Values estimated by a neural network for real and hypothetical materials (not calculations)

When a dilute La solute in W (Im-3m) is calculated with ML-r2SCAN, the enthalpy of solution from the pure element is 4.82 eV.

When Pa and O on each other's sites in Ba2LaPaO6 (Fm-3m) (charge: 0) is calculated with ML-r2SCAN, the E_f (close antisite pair) is 8.79 eV.

When amorphous Si-Mg-Al-O (cation ratio Si:Mg:Al = 56:31:13) is calculated with ML-HSE06 (remark: a learned potential made the glass), the predicted energy gap including band tails is 5.48 eV.

We ran ML-r2SCAN on a film of LaSi on O-terminated diamond (100) and found that its interface energy is -4.81 J/m2.